Estimates for ideal, clean interfaces

Formula	Theory	Remark	Work of separation [J m-2]
orthorhombic IrSi (101) on top of CrSi2-type TaGe2 (0001)	ML-estimated r2SCAN+rVV10	-	2.96
hexagonal VP (10-10) on top of cubic Mo3Ga (100)	ML-estimated r2SCAN+rVV10	-	3.8
face-centered cubic Pt (110) on top of hexagonal SrAg5 (0001)	ML-estimated r2SCAN+rVV10	-	3.39
orthorhombic FeB (210) on top of cubic GaAs (100)	ML-estimated r2SCAN+rVV10	this method failed a lab check: work of separation	1.47
rhombohedral MoS2 (0001) on top of hexagonal MoSe2 (0001)	ML-estimated r2SCAN+rVV10	-	0.35
tetragonal Ti5Si4 (100) on top of orthorhombic BaZnOS (110)	ML-estimated r2SCAN+rVV10	this method failed a lab check: work of separation	2.71
P21/m HfS3(001) on C2/c BiVO4(010)	ML-estimated r2SCAN+rVV10	-	0.28
P4/mbm Mo3B2(100) on R-3m RbHoSe2(10-14)	ML-estimated r2SCAN+rVV10	this method failed a lab check: work of separation	1.42
marcasite-type NiSb2 (010) on top of Fe2P-type Pd2Si (11-21)	ML-estimated r2SCAN+rVV10	-	1.54
cubic HfN (100) on top of face-centered cubic Pt (100)	ML-estimated r2SCAN+rVV10	-	4.71
TiSi2 (010) (Cmcm) on top of C54 RuAl2 (111)	ML-estimated r2SCAN+rVV10	this method failed a lab check: work of separation	2.75
cubic Ba3SnO (110) on top of hexagonal WC (11-20)	ML-estimated r2SCAN+rVV10	-	1.3
orthorhombic MoO3 (100) on top of monoclinic La2SiO5 (100)	ML-estimated r2SCAN+rVV10	-	0.49
P4/mmm MnIr(112) on P4/mmm TaRu(101)	ML-estimated r2SCAN+rVV10	-	4.52
CrB-type NiB (010) on top of β-BeO2H2 (011)	ML-estimated r2SCAN+rVV10	this method failed a lab check: work of separation	0.4
I4/mmm Pt2Si(100) on Pnma SrZrO3(010)	ML-estimated r2SCAN+rVV10	this method failed a lab check: work of separation	1.29
P-4m2 Ga2AsP(112) [zincblende (110)] on Pnma Sb2S3(100)	ML-estimated r2SCAN+rVV10	-	0.34
Pnma SrSnO3(010) on R-3m CuGaO2(01-12)	ML-estimated r2SCAN+rVV10	-	2
tetragonal TaP (103) on top of delafossite PtCoO2 (01-12)	ML-estimated r2SCAN+rVV10	-	1.9
I4/mcm W2B(001) on Pca21 Bi2MoO6(110)	ML-estimated r2SCAN+rVV10	this method failed a lab check: work of separation	2.56
Fm-3m Pt(111) on Pm-3m LaPd3(111)	ML-estimated r2SCAN+rVV10	-	3.46
AgMg (110) in contact with Mo2C (101)	ML-estimated r2SCAN+rVV10	this method has passed no lab check, and failed one on pairs that react	2.64
CsCl-type YAg (110) on top of orthorhombic Ru2Si (010)	ML-estimated r2SCAN+rVV10	-	3.36
hexagonal WC (10-10) on top of rhombohedral AgScO2 (01-12)	ML-estimated r2SCAN+rVV10	this method failed a lab check: work of separation	1.29
tetragonal CrO2 (100) on top of β-ThCl4 (101)	ML-estimated r2SCAN+rVV10	this method failed a lab check: work of separation	0.41
Ir(001) on CaMoO4(112) (scheelite structure)	ML-estimated r2SCAN+rVV10	this method failed a lab check: a work of adhesion's change between two substrates	1.09
marcasite-type NiSb2 (110) on top of tetragonal ZnGeP2 (110)	ML-estimated r2SCAN+rVV10	this method failed a lab check: work of separation	1.42
Zn (0001) in contact with MgTiO3 (10−14)	ML-estimated r2SCAN+rVV10	this method failed a lab check: a work of adhesion's change between two substrates	0.56
tetragonal NbTe4 (100) on top of β-Zr2N2S (0001)	ML-estimated r2SCAN+rVV10	this method failed a lab check: work of separation	0.49
TiAl (101) in contact with Pd2Si (0001)	ML-estimated r2SCAN+rVV10	this method has passed no lab check, and failed one on pairs that react	3.32
Pd (111) in contact with TiSi (110)	ML-estimated r2SCAN+rVV10	this method has passed no lab check, and failed one on pairs that react	3.94
orthorhombic CaTi2O4 (021) on top of anti-K2NiF4-type Ca4P2O (110)	ML-estimated r2SCAN+rVV10	this method failed a lab check: work of separation	1.64